Machine-learning estimates, not calculations

| formula | system | method | remark | ε(-1/-3) referenced to the valence band edge [eV] |
|---|---|---|---|---|
| monoclinic ZrO2 | nearest-neighbor pair of a V_Zr vacancy and substitutional K on the Zr sublattice | ML-predicted HSE06 | shallow levels aren't counted | 1.99 |